{"formula": "palladium silicide (Pd2Si)", "sg": "No. 225", "xc": "ML-DFT-LDA", "predicted Eg [eV]": 0.0}
{"formula": "Sn2GeAs4(010) surface", "sg": "No. 2", "case": "from the bulk band edges", "xc": "ML-HSE06 hybrid DFT", "valence band maximum below the vacuum level [eV]": 5.0}